Neural-network predictions for known or invented materials (not simulated directly)

| Compound | Symmetry | Case | Functional | Formation enthalpy [eV] |
|---|---|---|---|---|
| Mg9CoCN8 | No. 99 | neutral vacancy on the C sublattice, C-rich | ML-r2SCAN meta-GGA | 2.71 |
| InLu2(PO4)3 | C2 | neutral O vacancy, O-rich | ML-r2SCAN+U | 4.55 |
| Mg3AuCd2 | No. 11 | neutral vacancy on the Cd sublattice, Cd-rich | ML-r2SCAN meta-GGA | 0.48 |
| Mg3Ni2Al18 | No. 92 | neutral vacancy on the Ni sublattice, Ni-rich | ML-r2SCAN meta-GGA | 2.29 |
| Be2HgN2 | No. 139 | neutral vacancy on the N sublattice, N-rich | ML-r2SCAN+rVV10 | 1.44 |
| Ti2B | No. 141 | neutral vacancy on the B sublattice, B-rich | ML-r2SCAN meta-GGA | 2.87 |
| Mn3Nb2Co3Sb3As4 | No. 38 | neutral vacancy on the Co sublattice, Co-rich | ML-r2SCAN meta-GGA | 0.17 |
| Ca16Cu9Si3As8Br4 | No. 164 | neutral vacancy on the Ca sublattice, Ca-rich | ML-r2SCAN meta-GGA | 2.59 |
| Y3Ga5Fe2Rh | No. 123 | neutral vacancy on the Rh sublattice, Rh-rich | ML-r2SCAN meta-GGA | 2.27 |
| Al6Cd4Ni9Au2 | No. 2 | neutral vacancy on the Cd sublattice, Cd-rich | ML-r2SCAN meta-GGA | 0.86 |
| Y2S3 (yttrium(III) sulfide) | No. 62 | neutral vacancy on the Y sublattice, Y-rich | ML-r2SCAN meta-GGA | 8.28 |
| ordered Zr0.5Hf0.5Zn | No. 194 | neutral vacancy on the Zn sublattice, Zn-rich | ML-r2SCAN meta-GGA | 1.92 |
| DyHO | No. 216 | neutral vacancy on the O sublattice, O-rich | ML-r2SCAN meta-GGA | 6.73 |
| MoWN2 | Pnma | neutral N vacancy, N-rich | ML-r2SCAN meta-GGA | 1.51 |
| Ni3C2 | Pnma | neutral C vacancy, C-rich | ML-r2SCAN meta-GGA | -0.12 |
| Y4NS2 | R-3m | neutral N vacancy, N-rich | ML-r2SCAN meta-GGA | 4.30 |
| LaAuBi2 | P4/nmm | neutral La vacancy, La-rich | ML-r2SCAN meta-GGA | 4.18 |
| NiSnS2 | No. 156 | neutral vacancy on the S sublattice, S-rich | ML-r2SCAN meta-GGA | 1.77 |
| ZrCuSi2 | P4/nmm | neutral Si vacancy, Si-rich | ML-r2SCAN meta-GGA | 2.00 |
| CrCo20Sn2B6 | No. 225 | neutral vacancy on the Co sublattice, Co-rich | ML-r2SCAN meta-GGA | 0.91 |
| LaPt2S4 | I41/a | neutral S vacancy, S-rich | ML-r2SCAN meta-GGA | 2.21 |
| U2TiC2 | No. 12 | neutral vacancy on the U sublattice, U-rich | ML-r2SCAN meta-GGA | 3.52 |
| Y2Hf2O7 (yttrium hafnate) | No. 227 | neutral vacancy on the O sublattice, O-rich | ML-r2SCAN meta-GGA | 6.00 |
| LuScMg2 | Fm-3m | neutral Mg vacancy, Mg-rich | ML-r2SCAN meta-GGA | 1.44 |
| Hf5Sn3As | No. 193 | neutral vacancy on the Sn sublattice, Sn-rich | ML-r2SCAN meta-GGA | 3.35 |
| Hf2WC3 | Pnma | neutral C vacancy, C-rich | ML-r2SCAN meta-GGA | 0.37 |
| Al6ZnNiO12 | No. 1 | neutral vacancy on the Al sublattice, Al-rich | ML-r2SCAN meta-GGA | 11.60 |
| Bi2W2O9 | No. 60 | neutral vacancy on the O sublattice, O-rich | ML-r2SCAN meta-GGA | 3.97 |
| GaTa3O9 | No. 11 | neutral vacancy on the O sublattice, O-rich | ML-r2SCAN meta-GGA | 5.10 |
| orthorhombic bismuth niobate | - | neutral vacancy on the O sublattice, O-rich | ML-r2SCAN meta-GGA | 4.16 |
| ordered GaSb0.125As0.875 | No. 216 | neutral vacancy on the Ga sublattice, Ga-rich | ML-r2SCAN meta-GGA | 2.89 |
| LaSmSiO5 | P-1 | neutral O vacancy, O-rich | ML-r2SCAN meta-GGA | 5.96 |